Machine-learning estimates, not calculations

Compound  Functional  Remark  Work of separation [J/m²]
CaCO3(0001)/cubic C(111) junction  estimated r2SCAN+rVV10  -  1.2
Ca(111)–TaB(111) interface  estimated r2SCAN+rVV10  this method has passed no lab check, and failed one on pairs that react  2.4
Pt(001)–B-ended VB2(0001) interface  estimated r2SCAN+rVV10  this method has passed no lab check, and failed one on pairs that react  4.4
Co2FeSi(100)/Co2FeAl(100) junction  estimated r2SCAN+rVV10  -  6.4